README: all listed values are machine-learned estimates of what the stated method would give and should not be cited as calculations or measurements. Some random noise has been added.

ML-estimated r²SCAN | Zn substituting for Si at the interface of Si(111) with an overlayer of Sc₅Si₃ (remark: an idealized interface) | interfacial dopant segregation energy | -1.1 eV
In the ML-estimated r²SCAN description of vanadium at an interstitial site at the buried interface of TiSi (FeB type)-covered SiGe(110) (remark: an idealized interface), the interfacial dopant segregation energy is -2.21 eV.
The interface segregation energy (referenced to the dopant inside the semiconductor, negative if the best interface site attracts it) that ML-estimated r²SCAN assigns to an interface between Ir₂Si and Si(110) containing the Al-on-Si substitution (remark: an idealized interface) is -1.53 eV.
Based on ML-estimated r²SCAN, the segregation energy for the Mo interstitial sitting between the Hf₅Ge₃ film and the Si(100) surface (remark: an idealized interface) is estimated at about -2.34 eV.
For Cr at an interstitial site located at the Si(111)/Mo₃Si boundary (remark: an idealized interface), ML-estimated r²SCAN gives the segregation energy (minimum dopant energy over interface sites minus its energy within the semiconductor) as -1.9 eV.
At the ML-estimated r²SCAN level, the segregation energy (negative when the best interface site is more stable than a site inside the semiconductor) for the Cu interstitial where K meets SiGe(110) (remark: an idealized interface) is -1.5 eV.
The ML-estimated r²SCAN functional places the segregation energy (energy change on moving the dopant from inside the semiconductor to its most stable interface site) for B substituting for Si located at the Si(100)/Os boundary (remark: an idealized interface) at about -1.1 eV.
The ML-estimated r²SCAN prediction for the segregation energy per dopant atom of an interface between Sc₂Sb and SiGe(100) containing an interstitial Ag atom (remark: an idealized interface) is -2.49 eV.
The segregation energy obtained with ML-estimated r²SCAN for an interstitial Cu atom at the Ag/Ge(100) interface (remark: an idealized interface) is -1.15 eV.
